Surrogate-model predictions

ML-predicted r2SCAN+rVV10 run on tetragonal cobalt distannide (110) on an orthorhombic BeO2H2(101) substrate (remark: this method failed a lab check: work of separation) finished: ideal work of separation (W_sep) = 0.43 J/m^2
ML-predicted r2SCAN+rVV10 run on Fm-3m Ag(111) on P6/mmm HfB2(0001) finished: ideal work of separation (W_sep) = 3.52 J/m^2
ML-predicted r2SCAN+rVV10 run on cubic MgPd(110) on a trigonal magnesium antimonide (10-11) substrate (remark: this method failed a lab check: work of separation) finished: ideal work of separation (W_sep) = 1.3 J/m^2
ML-predicted r2SCAN+rVV10 run on rhodium(001) deposited on titanium monosilicide (110) (remark: this method has passed no lab check, and failed one on pairs that react) finished: separation work = 4.77 J/m^2
ML-predicted r2SCAN+rVV10 run on cubic TbHg(110) on a trigonal Ti6O(10-10) substrate finished: ideal work of separation (W_sep) = 2.96 J/m^2
ML-predicted r2SCAN+rVV10 run on gallium(010) deposited on tungsten dioxide (100) (remark: this method has passed no lab check, and failed one on pairs that react) finished: separation work = 1.48 J/m^2
ML-predicted r2SCAN+rVV10 run on C2/m CuAl(001) on Pm-3m NbO(110) finished: ideal work of separation (W_sep) = 2.58 J/m^2
ML-predicted r2SCAN+rVV10 run on tetragonal Na2HgO2(110) on a cubic copper(I) iodide (110) substrate finished: ideal work of separation (W_sep) = 0.33 J/m^2
ML-predicted r2SCAN+rVV10 run on cubic HfMo2(100) on a rhombohedral KDyS2(10-14) substrate (remark: this method failed a lab check: work of separation) finished: ideal work of separation (W_sep) = 1.61 J/m^2
ML-predicted r2SCAN+rVV10 run on cubic niobium-tin(110) on a cubic strontium oxide (100) substrate (remark: this method failed a lab check: work of separation) finished: ideal work of separation (W_sep) = 1.61 J/m^2
ML-predicted r2SCAN+rVV10 run on cubic niobium(110) on a monoclinic ditellurium pentoxide (100) substrate (remark: this method failed a lab check: work of separation) finished: ideal work of separation (W_sep) = 4.53 J/m^2
ML-predicted r2SCAN+rVV10 run on cubic Nb3Pt(110) on a cubic copper(100) substrate finished: ideal work of separation (W_sep) = 3.68 J/m^2
ML-predicted r2SCAN+rVV10 run on P4/mmm TaRu(110) on Pm-3m TmAu(110) finished: ideal work of separation (W_sep) = 3.38 J/m^2
ML-predicted r2SCAN+rVV10 run on P-6m2 MoP(10-11) on Pnma GaO2H(100) (remark: this method failed a lab check: work of separation) finished: ideal work of separation (W_sep) = 0.92 J/m^2
ML-predicted r2SCAN+rVV10 run on tetragonal TaRu(101) on an orthorhombic dimolybdenum carbide (111) substrate finished: ideal work of separation (W_sep) = 4.53 J/m^2
ML-predicted r2SCAN+rVV10 run on cubic NdPdBi(110) on a tetragonal barium hydride iodide (001) substrate finished: ideal work of separation (W_sep) = 0.5 J/m^2